At the ML-r2SCAN level, tetragonal Ag2SbIrRu3Au (I4/mmm) shows a formation energy from the elements of 0.07 eV per atom.